Values estimated by a neural network for possibly hypothetical materials (not simulated directly):

We ran ML-DFT-r2SCAN on YCa12 (I4/mmm) and found that its width of hyperbolic range is 0.000 eV.
When Mg4Sb2P3N3 (Cmc21, #36) (calculated at 300 K) is calculated with ML-DFT-r2SCAN, the median free path (heat carriers) is 68 nm.
We ran ML-r2SCAN+rVV10 on GaCaLa2S4 (P2/m) and found that its lowest plasmon is 6.7 eV.
When Nb0.6Sc0.24Zr0.16O2.18 glass is calculated with ML-r2SCAN with HSE06's shift (remark: a learned potential made the glass; this method failed a lab check), the refractive index at 633 nm is 2.181.
We ran ML-DFT-r2SCAN on Rh6Zn2B (Fm-3m, #225) and found that its colour CIELAB (L*) is 85.4.
When NaLi3As4S4O24 (P3m1, #156) is calculated with ML-DFT-r2SCAN, the electron mass (in the ab plane) is 0.56 m_e.
When W2O5Br2 (C2/m, #12) is calculated with ML-DFT-r2SCAN, the elastic constant (C13) is 17 GPa.
When LaAlTe3 (Pna21) is calculated with ML-r2SCAN shifted to the HSE06 gap, the Abbe number is 6.9.
When CoAl(110) deposited on Pd2Si(11−21) (Fe2P structure) is calculated with ML-r2SCAN+rVV10 (remark: this method failed a lab check), the work of adhesion (at most twice the metal's surface energy) is 3.44 J/m².
When chromium tantalate (I41md, #109) is calculated with ML-r2SCAN+U, the Debye temperature is 586 K.
We ran ML-r2SCAN+rVV10 on Cu2TlAs (P1, #1) and found that its interband ε2 (3 eV) is 14.4.
When LiScGeTe3 (P21/m) is calculated with ML-r2SCAN+rVV10 shifted to the HSE06 gap, the refractive index at long wavelengths is 3.53.